Ba<sub>7</sub>CdGe<sub>8</sub>Se<sub>2</sub>S<sub>14</sub> [I-4m2] by ML-r2SCAN+SOC => valence-band spin-splitting constant 0.0819 eV Å
BaSr2(PO4)2 [R3m] by ML-r2SCAN+SOC => valence-band spin-splitting constant 0.0630 eV Å
LiYTiO<sub>4</sub> [Pbcm] by ML-r2SCAN+SOC => valence-band spin-splitting constant 0.0000 eV Å
La<sub>6</sub>N<sub>3</sub>S<sub>4</sub>Br [Pnma] by ML-r2SCAN+SOC => valence-band spin-splitting constant 0.0000 eV Å
Sc<sub>2</sub>BiSbS<sub>3</sub> [P6<sub>3</sub>/m] by ML-r2SCAN+SOC => valence-band spin-splitting constant 0.0000 eV Å
BaIn<sub>2</sub>Au<sub>4</sub>Se<sub>6</sub> [P2<sub>1</sub>/m] by ML-r2SCAN+SOC => valence-band spin-splitting constant 0.0000 eV Å
Ag6NbVTe8 [P-42m] by ML-r2SCAN+SOC => valence-band spin-splitting constant 0.1547 eV Å
Hf2Pd2GaBi [I-42d] by ML-r2SCAN+SOC => valence-band spin-splitting constant 0.2273 eV Å
Li4TiSe4 [I-42m] by ML-r2SCAN+SOC => valence-band spin-splitting constant 0.1185 eV Å
CoSi5Te6AsS4 [Imma] by ML-r2SCAN+SOC => valence-band spin-splitting constant 0.0000 eV Å
Ba<sub>3</sub>TiAs<sub>4</sub> [Pnma] by ML-r2SCAN+SOC => valence-band spin-splitting constant 0.0000 eV Å
RbAlSe2 [C2/c] by ML-r2SCAN+SOC => valence-band spin-splitting constant 0.0000 eV Å
BaBiAgSeS<sub>2</sub> [Cmcm] by ML-r2SCAN+SOC => valence-band spin-splitting constant 0.0000 eV Å
Sr<sub>2</sub>CeThZn<sub>2</sub>Pb<sub>2</sub>O<sub>12</sub> [P2<sub>1</sub>/m] by ML-r2SCAN+SOC => valence-band spin-splitting constant 0.0000 eV Å
Fr<sub>2</sub>Al<sub>2</sub>As<sub>2</sub>O [C2/m] by ML-r2SCAN+SOC => valence-band spin-splitting constant 0.0000 eV Å
K<sub>2</sub>AgLiSe<sub>2</sub> [Ibam] by ML-r2SCAN+SOC => valence-band spin-splitting constant 0.0000 eV Å
SiSI [P-1] by ML-r2SCAN+SOC => valence-band spin-splitting constant 0.0000 eV Å
Ba<sub>7</sub>H<sub>12</sub>I<sub>2</sub> [P-6] by ML-r2SCAN+SOC => valence-band spin-splitting constant 0.0789 eV Å
CdPtO<sub>2</sub>(OH)<sub>2</sub> [P3m1] by ML-r2SCAN+SOC => valence-band spin-splitting constant 0.2540 eV Å
KAtBr2 [R-3m] by ML-r2SCAN+SOC => valence-band spin-splitting constant 0.0000 eV Å
Sr<sub>2</sub>Pt<sub>3</sub>O<sub>8</sub> [C2/m] by ML-r2SCAN+SOC => valence-band spin-splitting constant 0.0000 eV Å
SrBe<sub>4</sub>SnO<sub>7</sub> [F-43m] by ML-r2SCAN+SOC => valence-band spin-splitting constant 0.0036 eV Å
RbTlZnCl<sub>4</sub> [P2<sub>1</sub>/m] by ML-r2SCAN+SOC => valence-band spin-splitting constant 0.0000 eV Å
AgHgAlF<sub>6</sub> [P-31c] by ML-r2SCAN+SOC => valence-band spin-splitting constant 0.0000 eV Å
Na<sub>3</sub>Sc<sub>3</sub>SnO<sub>8</sub> [C2/c] by ML-r2SCAN+SOC => valence-band spin-splitting constant 0.0000 eV Å
KGeIBr<sub>2</sub> [P2<sub>1</sub>/m] by ML-r2SCAN+SOC => valence-band spin-splitting constant 0.0000 eV Å
Sn14H7N4O12Rb [P-1] by ML-r2SCAN+SOC => valence-band spin-splitting constant 0.0000 eV Å
AgAlGeTe<sub>4</sub> [I-4] by ML-r2SCAN+SOC => valence-band spin-splitting constant 0.1799 eV Å
Sr<sub>7</sub>Pa<sub>4</sub>WF<sub>44</sub> [P1] by ML-r2SCAN+SOC => valence-band spin-splitting constant 0.0747 eV Å
C8H12SrCl2N6O6 [P-1] by ML-r2SCAN+SOC => valence-band spin-splitting constant 0.0000 eV Å
Na7S2I2Cl [I4/mmm] by ML-r2SCAN+SOC => valence-band spin-splitting constant 0.0000 eV Å
Ga10H18O4Sn2 [P-1] by ML-r2SCAN+SOC => valence-band spin-splitting constant 0.0000 eV Å